Estimates for ideal, clean interfaces

YPo(100) (Fm-3m)/Zr3GeO8(001) (I-42m) interface by surrogate r2SCAN+rVV10 (remark: this method failed a lab check: work of separation) → interface separation energy 2.18 J m⁻²
BaNb4O6(001) (P4/mmm)/LaOS(201) (Cmce) interface by surrogate r2SCAN+rVV10 (remark: this method failed a lab check: work of separation) → interface separation energy 1.33 J m⁻²
Fd-3m LaPt2(100) on Cmcm ScGe2(001) by surrogate r2SCAN+rVV10 → interface separation energy 2.4 J m⁻²
ZnSiN2(010) (Pna21)/SrO2(001) (I4/mmm) interface by surrogate r2SCAN+rVV10 → interface separation energy 1.75 J m⁻²
Cu2GeS3(010) (Cc)/HfS2(0001) (P-3m1) interface by surrogate r2SCAN+rVV10 → interface separation energy 0.23 J m⁻²
Zr(0001) on HfSi(111) (FeB structure) by surrogate r2SCAN+rVV10 (remark: this method has passed no lab check, and failed one on pairs that react) → work of interfacial separation per unit area 3.56 J m⁻²
Im-3m Na(110) on Ibam V6Si5(011) by surrogate r2SCAN+rVV10 → interface separation energy 1.17 J m⁻²
YGa2(0001) (P6/mmm)/SiO2(001) (P41212) interface by surrogate r2SCAN+rVV10 (remark: this method failed a lab check: work of separation) → interface separation energy 2.89 J m⁻²
Pm-3m LaPb3(111) on Pmmn Ag3Sn(100) by surrogate r2SCAN+rVV10 → interface separation energy 1.42 J m⁻²
F-43m CdTe(110) on F-43m TiNiSn(110) by surrogate r2SCAN+rVV10 → interface separation energy 1.4 J m⁻²
Pt3Si(10-1) (C2/m)/MgAl2O4(110) (Fd-3m) interface by surrogate r2SCAN+rVV10 (remark: this method failed a lab check: work of separation) → interface separation energy 1.59 J m⁻²
CaF2(110) (Fm-3m)/RbH(110) (Fm-3m) interface by surrogate r2SCAN+rVV10 → interface separation energy 0.44 J m⁻²
YCuS2(100) (Pnma)/RbAu(100) (Pm-3m) interface by surrogate r2SCAN+rVV10 → interface separation energy 0.95 J m⁻²
Pd7Se4(110) (P21212)/AuZn(110) (Pm-3m) interface by surrogate r2SCAN+rVV10 → interface separation energy 2.05 J m⁻²
Pa(110) (I4/mmm)/Pd2Si(0001) (P-62m) interface by surrogate r2SCAN+rVV10 → interface separation energy 3.97 J m⁻²
W(110)/AlN(11−20) (wurtzite type) interface by surrogate r2SCAN+rVV10 (remark: this method failed its lab check) → work of interfacial separation per unit area 2.63 J m⁻²
PdSb2(110) (Pa-3)/MoB(001) (I41/amd) interface by surrogate r2SCAN+rVV10 → interface separation energy 2.43 J m⁻²
TlInS2(0001) (P63/mmc)/CaHBr(001) (P4/nmm) interface by surrogate r2SCAN+rVV10 → interface separation energy 0.16 J m⁻²
Nb(110) (Im-3m)/Mo3Te4(10-11) (R-3) interface by surrogate r2SCAN+rVV10 → interface separation energy 2.24 J m⁻²
Cr3C(010) (Pnma)/BeO(10-10) (P63mc) interface by surrogate r2SCAN+rVV10 (remark: this method failed a lab check: work of separation) → interface separation energy 2.68 J m⁻²
P63/mmc Ru(10-10) on P6322 Ni3N(10-11) by surrogate r2SCAN+rVV10 → interface separation energy 5.11 J m⁻²
RbYS2(0001) (R-3m)/SrF2(111) (Fm-3m) interface by surrogate r2SCAN+rVV10 → interface separation energy 0.16 J m⁻²
Co(111) (Fm-3m)/YGe3(001) (Cmcm) interface by surrogate r2SCAN+rVV10 → interface separation energy 2.91 J m⁻²
P63/mmc Re(10-11) on Pm-3m ErMg(110) by surrogate r2SCAN+rVV10 → interface separation energy 3.7 J m⁻²